Machine-learning estimates, not calculations

Crystal; System; Functional; Activation energy for migration [eV]
anatase TiO2; +1 state of F_O with a neighbouring V_O; ML-HSE06; 2.48